Estimates from a network trained on simulations (not simulated directly).

- non-crystalline AsSbTeSe (atomic ratio As:Sb:Te:Se = 19:17:53:11): ML-r2SCAN+rVV10 (remark: a learned potential made the glass) gravimetric density 5.54 g/cm3
- amorphous B54Si29Zn17 oxide: ML-r2SCAN+rVV10 (remark: a learned potential made the glass) gravimetric density 2.46 g/cm3
- amorphous Ba49Ga35Nb16 oxide: ML-r2SCAN+rVV10 (remark: a learned potential made the glass) gravimetric density 5.14 g/cm3
- amorphous Si64B22Zn7Al7 oxide: ML-r2SCAN+rVV10 (remark: a learned potential made the glass) gravimetric density 2.30 g/cm3
- La–Zr–Te–S glass (50 at.% La, 14 at.% Zr, 31 at.% Te and 5 at.% S): ML-r2SCAN+rVV10 (remark: a learned potential made the glass) gravimetric density 6.24 g/cm3
- non-crystalline Sn28.3In3.8Al1.4Zn1O65.5: ML-r2SCAN+rVV10 (remark: a learned potential made the glass) gravimetric density 6.51 g/cm3
- non-crystalline Si34.5Al2.7Y1.5O33.1N28.2: ML-r2SCAN+rVV10 (remark: a learned potential made the glass) gravimetric density 2.86 g/cm3
- amorphous Ta80B11W7Zr2: ML-r²SCAN (remark: a learned potential made the glass) gravimetric density 15.55 g/cm3
- non-crystalline Hf27.2Ta8.6O41.1N23.1: ML-r2SCAN+rVV10 (remark: a learned potential made the glass) gravimetric density 9.79 g/cm3
- non-crystalline W12.4Mg11.1Si6.4Ga3.7O66.5: ML-r2SCAN+rVV10 (remark: a learned potential made the glass) gravimetric density 4.73 g/cm3
- non-crystalline Hf14.8Ta11.4W3.9O69.9: ML-r2SCAN+rVV10 (remark: a learned potential made the glass) gravimetric density 8.03 g/cm3
- non-crystalline Hf13.7Ti10.7Ge8Al1O66.5: ML-r2SCAN+rVV10 (remark: a learned potential made the glass) gravimetric density 6.29 g/cm3
- non-crystalline Si29Ca8.6Al3.3O34.3N24.8: ML-r2SCAN+rVV10 (remark: a learned potential made the glass) gravimetric density 2.81 g/cm3
- a-CoWB (atomic ratio Co:W:B = 72:7:21): ML-r²SCAN (remark: a learned potential made the glass) gravimetric density 9.56 g/cm3
- non-crystalline Al20.6Zr10.8B10.3Ba7.4O2.5N48.4: ML-r2SCAN+rVV10 (remark: a learned potential made the glass) gravimetric density 4.11 g/cm3
- non-crystalline Al20.5Si19.2Ca3O27.5N29.8: ML-r2SCAN+rVV10 (remark: a learned potential made the glass) gravimetric density 2.98 g/cm3